Estimates, from a fitted model

# ML-estimated Young modulus [GPa]; ML-estimated fusion temperature [kelvin]; ML-estimated total thermal conductivity [W/(cm K)]
Cu$_{0.2}$Ni$_{0.8}$ = 202 1500 1.39
SrVAsO$_{6}$ = 115 1300 0.0357
NbTaV = 135 2300 0.164
PtAsSe = 128 1200 0.106
Nd2Te4SO14 = 66 1200 0.0107
SrBe$_{13}$ = 214 1800 0.417
Mn$_{2}$AlH$_{3}$C$_{5}$ = 103 1000 0.051
Au$_{2}$Pb$_{0.913}$Ge$_{0.038}$ = 59 860 0.179
Tb$_{0.9261}$Br$_{0.0739}$ = 55 1500 0.0334
Ni$_{2}$PHO$_{5}$ = 133 1400 0.0452
Ca$_{3}$Cd(CN)$_{3}$ = 69 1300 0.0336
MnRuO$_{4}$ = 231 1500 0.088
Eu$_{3}$Si$_{3}$AuO$_{12}$ = 131 1700 0.0450
Si3Bi4 = 41.2 680 0.0270
Er$_{0.667}$La$_{0.2668}$Yb$_{0.4002}$Lu$_{0.667}$Si$_{2}$O$_{7}$ = 181 2100 0.0370
Ag$_{2}$AlS$_{2}$ = 56 1200 0.0064
TiNbCAl$_{0.1}$N$_{0.9}$ = 443 2900 0.261
Ti0.8V0.2C = 471 3000 0.316
Os0.65Ru0.35 = 615 2900 0.99
Ti$_{6}$AlSiO$_{4}$ = 248 2100 0.0438
W$_{0.96}$Nb$_{0.04}$ = 392 3400 1.04
Ta$_{0.7}$Fe$_{0.3}$ = 251 2100 0.154
Hf$_{1.94}$B$_{2}$Sn$_{1.06}$ = 259 2400 0.296
Be$_{4}$GaNi = 234 1500 0.484